Formula & Theory & n-type barrier height [eV] \\
\hline
BiOCl(001) with a Re(0001) overlayer & ML-r2SCAN+rVV10 with HSE06 band edges & -0.06 \\
baddeleyite-structured HfO$_2$(001) with a K(110) overlayer & ML-r2SCAN+rVV10 with HSE06 band edges & 0.80 \\
Cu(111) on TiO2-ended BaTiO3(001) (cubic perovskite structure) & ML-r2SCAN+rVV10 with HSE06 band edges & 0.00 \\
β-gallia-structured Al$_2$O$_3$(100) with a Ga(010) overlayer & ML-r2SCAN+rVV10 with HSE06 band edges & 3.32 \\
Zn(0001) on MgAl2O4(001) (spinel structure) & ML-r2SCAN+rVV10 with HSE06 band edges & 3.15 \\
GaPO$_4$(01$\bar{1}$2) with a TiAl(101) overlayer & ML-r2SCAN+rVV10 with HSE06 band edges & 2.12 \\
MgO(110) with an Os(0001) overlayer & ML-r2SCAN+rVV10 with HSE06 band edges & 3.18 \\
α-cristobalite-structured SiO$_2$(111) with an Ag(111) overlayer & ML-r2SCAN+rVV10 with HSE06 band edges & 4.79 \\
Sb$_2$O$_3$(100) with a Cu(111) overlayer & ML-r2SCAN+rVV10 with HSE06 band edges & 1.13 \\
Y$_2$Si$_2$O$_7$(110) with a Nb(110) overlayer & ML-r2SCAN+rVV10 with HSE06 band edges & 1.79 \\
Ag(111) on SrF2(111) (fluorite structure) & ML-r2SCAN+rVV10 with HSE06 band edges & 3.66 \\
LaPO$_4$(010) with a Ca(111) overlayer & ML-r2SCAN+rVV10 with HSE06 band edges & 1.97 \\
NaTaO$_3$(010) with a Ni(001) overlayer & ML-r2SCAN+rVV10 with HSE06 band edges & 0.43 \\
La$_2$SiO$_5$(100) with a Zn(0001) overlayer & ML-r2SCAN+rVV10 with HSE06 band edges & 2.53 \\
Ta(110) on BaF2(110) (fluorite structure) & ML-r2SCAN+rVV10 with HSE06 band edges & 2.29 \\
Pt3Sn(111) on Sr2TiO4(001) (K2NiF4 structure) & ML-r2SCAN+rVV10 with HSE06 band edges & 1.11 \\
KBr(001) with a Na(110) overlayer & ML-r2SCAN+rVV10 with HSE06 band edges & 0.97 \\
CaSnO$_3$(001) with a Tl(0001) overlayer & ML-r2SCAN+rVV10 with HSE06 band edges & 0.73 \\
Ti(0001) on Zr-ended CaZrO3(010) (orthorhombic perovskite structure) & ML-r2SCAN+rVV10 with HSE06 band edges & 1.28 \\
La(001) on ZnGa2O4(001) (spinel structure) & ML-r2SCAN+rVV10 with HSE06 band edges & 0.04 \\
Si$_2$N$_2$O(110) with a Pb(111) overlayer & ML-r2SCAN+rVV10 with HSE06 band edges & 4.23 \\
AlF$_3$(10$\bar{1}$0) with a CuPd(110) overlayer & ML-r2SCAN+rVV10 with HSE06 band edges & 2.66 \\
LiNbO$_3$(11$\bar{2}$0) with a Cu(111) overlayer & ML-r2SCAN+rVV10 with HSE06 band edges & 0.84 \\
Co(0001) on SrMoO4(112) (scheelite structure) & ML-r2SCAN+rVV10 with HSE06 band edges & 1.02 \\
LiAlO$_2$(100) with an In(101) overlayer & ML-r2SCAN+rVV10 with HSE06 band edges & 2.12 \\
YF$_3$(010) with a Pb(001) overlayer & ML-r2SCAN+rVV10 with HSE06 band edges & 3.46 \\
layered boron nitride-structured BN(0001) with a Ru(0001) overlayer & ML-r2SCAN+rVV10 with HSE06 band edges & 2.90 \\
Ru(0001) on NaF(001) (rock salt structure) & ML-r2SCAN+rVV10 with HSE06 band edges & 4.35 \\
Au(001) on Nb2O5(110) (B-type pentoxide structure) & ML-r2SCAN+rVV10 with HSE06 band edges & 1.76 \\
ZnF$_2$(100) with a CuPd(110) overlayer & ML-r2SCAN+rVV10 with HSE06 band edges & 1.66 \\
rutile-structured SiO$_2$(100) with a NiAl(110) overlayer & ML-r2SCAN+rVV10 with HSE06 band edges & 2.63 \\
CaF$_2$(110) with a Re(0001) overlayer & ML-r2SCAN+rVV10 with HSE06 band edges & 4.12 \\